Estimates from a network trained on simulations for real and hypothetical materials

When P63/mmc AuSn(10-10) covered by I4/mmm TiAl3(001) is calculated with ML-r²SCAN+rVV10 (remark: this method failed a lab check), the work of separation is 2.3 J m⁻².